Ru₂Si–BAs(110) interface
functional: ML-r2SCAN meta-GGA
interfacial energy: 1.27 J/m2

PtIn₂–InP(110) interface
functional: ML-r2SCAN meta-GGA
interfacial energy: 0.89 J/m2

Co–Si(111) interface
functional: ML-r2SCAN meta-GGA
interfacial energy: 0.28 J/m2

SnP3 on InAlP2(110)
functional: ML-r2SCAN meta-GGA
interfacial energy: 0.68 J/m2

Ca on GaN(10-10)
functional: ML-r2SCAN meta-GGA
interfacial energy: -0.39 J/m2

Ru–GaN(0001̄) interface
functional: ML-r2SCAN meta-GGA
interfacial energy: 2.30 J/m2

PdGe–InGaAs₂(110) interface
functional: ML-r2SCAN meta-GGA
interfacial energy: 0.70 J/m2

VP–GaAs(110) interface
functional: ML-r2SCAN meta-GGA
interfacial energy: 1.55 J/m2